Approximate values from a learned model for known or invented materials (not first-principles results)

We ran ML-r2SCAN on neutral V_Co in orthorhombic Co6Ni5Rh in Cmmm, #65 (Co-rich) and found that its defect formation energy is 1.7 eV.
We ran ML-r²SCAN+rVV10 on monoclinic RbCaSc3Se6(001) in C2, #5 and found that its ionization potential is 2.2 eV.
We ran ML-r²SCAN+rVV10 on amorphous tellurium lanthanum oxide (Te0.76La0.24O1.88) (remark: a learned potential made the glass) and found that its density is 5.6 g/cm³.
When the (20-1) surface of Sr3AlSi3 in C2/m is calculated with ML-r2SCAN, the surface energy is 0.5 J/m².